Approximate values from a learned model for possibly hypothetical materials (not calculations).

Formula  Symmetry  System  Theory  Remark  Result
Ga₀.₉₃₇₅Al₀.₀₆₂₅Sb/InSb heterojunction grown on CdS₀.₁₈₇₅Te₀.₈₁₂₅(110)  -  -  ML-HSE06 + spin-orbit coupling  this method failed a lab check  valence band offset ΔE_v (positive if lower in InSb) -0.09 eV
Cs₃(CO₃)F  R3̄c  Ca substitutional on Cs (CaCs), in the growth limit that most favours this defect  ML-r2SCAN with HSE06 band edges  further charges may be stable  defect formation energy with E_F halfway between the VBM and CBM 0.72 eV
Sc₅AlMo₃PdPt  Cmme  -  ML-r2SCAN  -  free-carrier plasma frequency 3.46 eV
Rb6Ni9P2O20  P1  -  ML-r2SCAN+U  -  compression modulus 44.3 GPa
Ru3Ge4As3  Im-3m  -  ML-r2SCAN  -  predicted bandgap energy 0.00 eV
NaBi₅O₂N₄  P2/m  -  ML-r2SCAN  -  E_f -0.25 eV per atom
PdAu₂  C2/m  -  ML-r2SCAN  -  shear modulus μ 33.9 GPa
Er₂Ge₂O₇  C2/m  temperature: 300  ML-r2SCAN  -  isotopically pure average lattice thermal conductivity at 300 K (r2SCAN, BTE) 6.2 W/(m·K)
Ra₄SrCa₃Cl₁₂F₄  P1̄  -  ML-HSE06  -  predicted bandgap energy 6.73 eV
BaAlSb₂  Cmcm  (010)-oriented surface  ML-r2SCAN  -  work function 3.92 eV
In0.1875Al0.8125As0.125Sb0.875/InAs on In0.55Ga0.45As(001)  -  -  ML-HSE06 + spin-orbit coupling  this method failed a lab check  conduction band offset ΔE_c (positive if lower in In₀.₁₈₇₅Al₀.₈₁₂₅As₀.₁₂₅Sb₀.₈₇₅) -1.06 eV
ZrW₂ on InAlP₂(110)  -  -  ML-r2SCAN  -  interfacial energy 0.13 J/m2